Machine-learning estimates for real and hypothetical materials:

HoTi3Zn4Au2 (P2/c, no. 13); ML-r2SCAN; heat of formation: -0.4 eV per atom